V3Pt deposited on 6H-SiC (000-1) | ML-r2SCAN | specific interfacial energy: 1.8 J/m²
ordered BeGe0.5Si0.5As2 [I-4, No. 82] | ML-r2SCAN | valence-band hole effective mass: 0.3 m_0
Sn3W(PO4)6 [R3, No. 146] | ML-r²SCAN+rVV10 | electron effective mass: 11 m_0
LaGa2Zn3 [P6/mmm, No. 191] | ML-r2SCAN | heat of formation: -0.4 eV/atom